Estimates from a network trained on simulations for real and hypothetical materials (not calculations):

[ML-r2SCAN+rVV10] (001) Bi5LaO8 surface in #6: surface energy = 0.37 J/m²
[ML-DFT-r2SCAN] Zn3CdO4 in P-4m2, (001) surface: adsorption energy of Cl by r2SCAN = 0.08 eV
[ML-DFT-r2SCAN] (010) RhGeNbO5 surface in #62: ionization energy = 5.47 eV
[ML-DFT-r2SCAN] non-crystalline Zr54Ti24Ir22 (remark: a learned potential made the glass; the modulus is about 15% above a fully relaxed glass's): Young's modulus = 85 GPa
[ML-r2SCAN+rVV10] Sn2Rb5S5 in #2: predicted band gap = 1.78 eV
[ML-DFT-r2SCAN] ZnCdSi2O6 in #15, point defect V_Zn^×, Zn-rich conditions: formation energy = 7.20 eV
[ML-DFT-HSE06] (100) Hg2GePo2Br2 surface in #14, from the bulk band edges: ionization energy = 5.69 eV
[ML-DFT-r2SCAN] Sc7GaO12 in #148, Sc and Ga on each other's sites, charge: 0: energy to exchange two nearby atoms = 0.06 eV